- tetragonal Ba<sub>4</sub>Sb<sub>2</sub>O(001)/tetragonal XeIF<sub>7</sub>(001): ML-r²SCAN+rVV10 with HSE06 band edges ΔE<sub>v</sub> (Ba<sub>4</sub>Sb<sub>2</sub>O relative to XeIF<sub>7</sub>) 3.5 eV